Surrogate-model predictions

1. Tb(0001) on top of Ir₃Si(001): estimated r2SCAN+rVV10 ideal work of separation 4.94 J/m²
2. ZrH₂(101) on top of AlB₂(101̄1): estimated r2SCAN+rVV10 ideal work of separation 2.6 J/m²
3. Ni(111) on top of Ba₂ZnBi₂(011): estimated r2SCAN+rVV10 (remark: this method failed a lab check: work of separation) ideal work of separation 1.76 J/m²
4. P63/mmc Lu(0001) on P63/mmc PdTe(0001): estimated r2SCAN+rVV10 ideal work of separation 3.78 J/m²
5. Fm-3m LaH2(110) on Fd-3m NdPt2(110): estimated r2SCAN+rVV10 ideal work of separation 2.42 J/m²
6. YPtSb(100) on top of PdS(001): estimated r2SCAN+rVV10 ideal work of separation 2.03 J/m²
7. V(110) on top of LiF(100): estimated r2SCAN+rVV10 (remark: this method failed a lab check: work of separation) ideal work of separation 0.35 J/m²
8. Re(101̄0) on top of ZrSi(001): estimated r2SCAN+rVV10 ideal work of separation 4.06 J/m²
9. LaRu₂(110) on top of VNi₃(001): estimated r2SCAN+rVV10 ideal work of separation 4.47 J/m²
10. Sb(0001) on top of LiGa(111): estimated r2SCAN+rVV10 ideal work of separation 0.67 J/m²
11. TaSi₂(101̄1) on top of Re(101̄0): estimated r2SCAN+rVV10 ideal work of separation 5.12 J/m²
12. Sr(111) in contact with PbWO₄(101): estimated r2SCAN+rVV10 (remark: this method failed a lab check: a work of adhesion's change between two substrates) ideal work of separation 1 J/m²
13. P6/mmm TaB2(10-11) on R-3m Ti5Al2C3(0001): estimated r2SCAN+rVV10 ideal work of separation 4.52 J/m²
14. Nb₃Au(100) on top of AlN(112̄0): estimated r2SCAN+rVV10 (remark: this method failed a lab check: work of separation) ideal work of separation 3.17 J/m²
15. cubic CdSe(110) on top of RuSb₂(110): estimated r2SCAN+rVV10 ideal work of separation 0.53 J/m²
16. Immm V3B4(001) on P63/mcm Y5Si3(10-10): estimated r2SCAN+rVV10 ideal work of separation 3.47 J/m²